Neural-network predictions for possibly hypothetical materials (not first-principles results).

[ML-r²SCAN+rVV10] amorphous Ti38Sb20Se42 (remark: a learned potential made the glass): tensile modulus = 52.3 GPa
[ML-r²SCAN+rVV10] amorphous 52.2SiO2·24.2Ta2O5·23.6HfO2 (remark: a learned potential made the glass): tensile modulus = 78 GPa
[ML-r²SCAN+rVV10] amorphous Si0.54Al0.3Sr0.16O1.087N0.402 (remark: a learned potential made the glass): tensile modulus = 110 GPa
[ML-DFT-r2SCAN] amorphous Fe69Co23B3P5 (remark: a learned potential made the glass; the modulus is about 15% above a fully relaxed glass's): tensile modulus = 152 GPa